Approximate values from a learned model for materials that may not exist

* Hf2ON2 in I4/mmm, Zr on Hf's site, in the growth that favours it most: ML-r²SCAN with HSE06 band edges (remark: further charges may be stable) defect formation energy at mid-gap 0.6 eV
* monolayer BiOCl on Co(10-10): ML-r²SCAN+rVV10 unrelaxed work of separation W_sep 0.5 J m-2
* Au₂In₂SiTe₆ in Cc: ML-HSE06 electronic dielectric constant 10
* SnWS₅ in Cm: ML-r²SCAN+U (remark: without LO-TO splitting) ω_max(Γ) 463 cm⁻¹
* a-Al₀.₆₇B₀.₂Zr₀.₀₉Si₀.₀₄OxNy (N/(N+O) = 0.38): ML-r²SCAN (remark: a learned potential made the glass) zero-frequency dielectric constant 10
* I in Au at 500 K: ML-r²SCAN free energy change per solute atom on segregation from the bulk to grain boundaries -0.7 eV
* GaAs₀.₂₅Sb₀.₇₅–In₀.₅Al₀.₅As heterointerface, coherently strained to (001)-oriented GaAs: ML-HSE06+SOC (remark: this method failed a lab check) valence band offset of GaAs₀.₂₅Sb₀.₇₅ with respect to In₀.₅Al₀.₅As 1.0 eV
* Ni₂Pd₃Pt₃ in Immm, (001)-oriented surface: ML-r²SCAN r²SCAN adsorption energy of H -0.5 eV